Please note that all values here are machine-learned estimates of the indicated method's results, not actual calculations or measurements. Some random noise has been added.

System: the nearest-neighbour pair of an interstitial Ti atom and one Co atom in an interstitial position in Si; functional: ML-HSE06; pair binding energy (energy of the isolated neutral defects minus that of the neutral pair): about 1.2 eV.
The neutral-state binding energy obtained with ML-HSE06 for SiGe with Pt substituting for Si sitting right next to Ca at a site normally held by Si is 0.9 eV.
Checked the ML-HSE06 defect-pair binding energy (all species neutral, positive for attraction) for Au occupying one Ge site adjacent to Cd occupying one Si site in SiGe (F-43m) and got 0.7 eV.
What does ML-HSE06 give for the capture energy (drop in energy on adding one neutral interstitial to the neutral cluster) of the Cl_i defect held at a vacant site bordered by four Sb in substitutional positions in Ge? 0.9 eV.
Question: For an interstitial Zr atom bound to the dopant-decorated vacancy Se2V in Ge (Fd-3m), what is the attachment energy (one extra neutral interstitial joining a neutral cluster, positive if bound) in ML-HSE06? Answer: about 2.2 eV.
The binding energy obtained with ML-HSE06 for the 1NN complex of Ti at an interstitial site with one Ta atom in an interstitial position in Si (Fd-3m) (remark: all defects neutral) is 0.9 eV.
System: the vacancy-dopant cluster AsSe3V in Si (Fd-3m); functional: ML-HSE06; total binding energy (fully separated minus clustered, neutral charge states throughout): 9.89 eV.
The ML-HSE06 result for the sequential binding energy (energy with which the preformed neutral cluster holds one further neutral interstitial) of a single Pt interstitial bound to a vacancy whose nearest neighbours include three Te in silicon is 1.9 eV.
For the nearest-neighbour configuration of an extra Mo atom between lattice sites and an interstitial F atom in Ge (Fd-3m), the binding energy (cost of moving the two defects far apart, all species neutral) at the ML-HSE06 level of theory is about 1.1 eV.
As for a vacancy with two Ga on neighbouring lattice sites in Ge with an interstitial Fe atom attached (remark: all defects neutral), the interstitial-to-cluster binding energy with ML-HSE06 comes out at 3.10 eV.
For B occupying one Si site paired with one Hf atom in an interstitial position at nearest-neighbour distance in SiGe, ordered as zinc blende (the real alloy is random), the ML-HSE06 pair binding energy (energy of the isolated neutral defects minus that of the neutral pair) is 1.7 eV.
ML-HSE06 | a complex of the Al_i defect and Co occupying one Si site at nearest-neighbour separation in SiGe, ordered as zinc blende (the real alloy is random) | pair stabilization energy (energy saved by combining two neutral defects into a neutral complex) | 2.69 eV
Question: For the Te4V complex in silicon, what is the total neutral-cluster binding energy in ML-HSE06? Answer: 11.1 eV.
The entry for Au at an interstitial site directly beside N at an interstitial site in SiGe records the ML-HSE06 neutral binding energy (referenced to the two isolated neutral defects, positive if pairing is favoured) as about 1.3 eV.
For the vacancy-centred TeIn2V cluster in Si, the ML-HSE06 overall cluster binding energy (all species neutral, positive when more stable than the fully separated parts) is 6.1 eV.
Density functional theory with ML-HSE06 puts the binding energy (cost of moving the two defects far apart, all species neutral) for the P-on-Si substitution and Pd on the Si sublattice on neighbouring sites in SiGe (F-43m) at 1.4 eV.
